Within ML-DFT (r2SCAN), Tb3WSe6(BSe3) (P63) is found to have a largest shear d of 13.1 pC/N.
Within ML-r²SCAN and r²SCAN+rVV10, Mg2BeAs2Se2S4 (C2/c) is found to have an electronic polarisability of 37.4 Å³ per formula unit.
Within ML-r²SCAN+rVV10, Cu(001) on TiO2-ended BaTiO3(001) (cubic perovskite structure) is found to have a spacing of 2.04 Å.
Hf6NiIr2 (P-62m) was studied in ML-DFT (r2SCAN), where its universal anisotropy index equals 0.47.
BeTi4N5 (I4/m) was studied in ML-DFT (r2SCAN), where its mean sound speed equals 7.02 km/s.
A neutral W vacancy in WMoSe4 (Cmm2) (W-rich regime) was studied in ML-r²SCAN+rVV10, where its change of net moment equals 0.00 μB.
La3Al10Co2Si3As6Pd3 (C2/m) was studied in ML-DFT (r2SCAN), where its interband ε2 (2 eV) equals 14.7.
Within ML-r²SCAN+rVV10, lithium tetrabromoaluminate (P1) is found to have a vibrational free energy (100 K) of 22.0 meV/atom.